Compound & Symmetry & System & Functional & Formation energy of a close antisite pair [eV] \\
\hline
LiTaO3 & R3c & Li and Ta on each other's sites, charge: 0 & ML-r2SCAN meta-GGA & 2.2 \\
Hf$_{2}$In$_{2}$C & R-3m, rhombohedral & one indium and one hafnium atom with their lattice sites swapped, charge: 0 & ML-r2SCAN meta-GGA & 3.7 \\
Pt$_{3}$Ga$_{5}$ & I4/mmm, tetragonal & one gallium and one platinum atom with their lattice sites swapped, charge: 0 & ML-r2SCAN meta-GGA & 1.1 \\
Lu$_{2}$Cu$_{4}$O$_{5}$ & P2$_{1}$/m, monoclinic & one oxygen and one lutetium atom with their lattice sites swapped, charge: 0 & ML-r2SCAN meta-GGA & 6.6 \\